Estimated by a model fitted to DFT

We ran estimated r²SCAN+rVV10 on Pm-3m LuPd(110) on I4/mmm Pt2Si(101) and found that its work of separation (WoS) is 3.23 J/m^2. When the YAg(100)/Au(111) interface is calculated with estimated r²SCAN+rVV10, the work of separation (WoS) is 3.58 J/m^2.